Estimated by a model fitted to DFT

1. HZO (HfZrO4) (Pc, No. 7), nearest-neighbor Sb_Hf–Ga_Hf pair, chemically ordered alloy: surrogate HSE06 binding energy (positive if they attract) (Ga_Hf(0) + Sb_Hf(+1) → Ga_Hf–Sb_Hf(+1)) 0.21 eV